ML estimates for real and hypothetical materials

Calculations on rhombohedral CaGe(BO3)2 (#148) with ML-r²SCAN yield an ε(0) of 8.7.